{"formula": "ScAgBaSe3", "sg": "P2_1", "xc": "ML-r²SCAN", "estimated dE_g/d ln V [eV]": 1.68}
{"formula": "HfPt2Ce8O20", "sg": "C2", "xc": "ML-r2SCAN+U", "estimated dE_g/d ln V [eV]": -1.08}
{"formula": "AgCu3La3AcO14", "sg": "I4_1/a", "xc": "ML-r2SCAN+U", "estimated dE_g/d ln V [eV]": -0.18}
{"formula": "Rh4Ba3O9", "sg": "R-3m", "xc": "ML-r²SCAN", "estimated dE_g/d ln V [eV]": -1.21}
{"formula": "CoIn2SnO6", "sg": "R3", "xc": "ML-r²SCAN", "estimated dE_g/d ln V [eV]": -1.02}
{"formula": "rubidium hexafluoroplatinate(IV) (Rb2PtF6)", "sg": "P321", "xc": "ML-r²SCAN", "estimated dE_g/d ln V [eV]": -0.10}
{"formula": "Li3Sm2B3O9", "sg": "P2_1/c", "xc": "ML-r²SCAN", "remark": "4f levels left out", "estimated dE_g/d ln V [eV]": -2.42}
{"formula": "P40H24CuN6O6", "sg": "P-1", "xc": "ML-r2SCAN+rVV10", "estimated dE_g/d ln V [eV]": 0.80}
{"formula": "CrRa10Te8S4", "sg": "Immm", "xc": "ML-r2SCAN+rVV10", "estimated dE_g/d ln V [eV]": 0.67}
{"formula": "Mn4Cr8Re3MoO24", "sg": "P-1", "xc": "ML-r2SCAN+U", "estimated dE_g/d ln V [eV]": 0.99}
{"formula": "PdHfO4", "sg": "I4_1/a", "xc": "ML-r²SCAN", "estimated dE_g/d ln V [eV]": -1.83}
{"formula": "TbNaS2", "sg": "R-3m", "xc": "ML-r²SCAN", "remark": "4f levels left out", "estimated dE_g/d ln V [eV]": 2.63}
{"formula": "MoRhF6", "sg": "R-3", "xc": "ML-r2SCAN+U", "estimated dE_g/d ln V [eV]": -0.78}
{"formula": "AlSbTeS6", "sg": "P-31c", "xc": "ML-r²SCAN", "estimated dE_g/d ln V [eV]": 1.83}
{"formula": "BaMgSeS", "sg": "R3m", "xc": "ML-r2SCAN+rVV10", "estimated dE_g/d ln V [eV]": 1.89}
{"formula": "ScSbO4", "sg": "P2_1/c", "xc": "ML-r²SCAN", "estimated dE_g/d ln V [eV]": -7.69}
{"formula": "C10H7O5W", "sg": "P-1", "xc": "ML-r2SCAN+rVV10", "estimated dE_g/d ln V [eV]": 0.55}
{"formula": "GaMgAgTe3", "sg": "Cc", "xc": "ML-r2SCAN+rVV10", "estimated dE_g/d ln V [eV]": -3.33}
{"formula": "NaCdN3O6", "sg": "P-1", "xc": "ML-r²SCAN", "estimated dE_g/d ln V [eV]": 1.48}
{"formula": "AlRb5F8", "sg": "I-4", "xc": "ML-r²SCAN", "estimated dE_g/d ln V [eV]": -4.09}
{"formula": "La7B7H20C15O24", "sg": "P-3", "xc": "ML-r²SCAN", "estimated dE_g/d ln V [eV]": -0.16}
{"formula": "lithium yttrium tungstate (LiYW2O8)", "sg": "P2/c", "xc": "ML-r²SCAN", "estimated dE_g/d ln V [eV]": 0.10}
{"formula": "Au2Ca3Rb4K2F18", "sg": "P-1", "xc": "ML-r²SCAN", "estimated dE_g/d ln V [eV]": -0.24}
{"formula": "CuIn4SbSe6", "sg": "P-1", "xc": "ML-r2SCAN+rVV10", "estimated dE_g/d ln V [eV]": -0.21}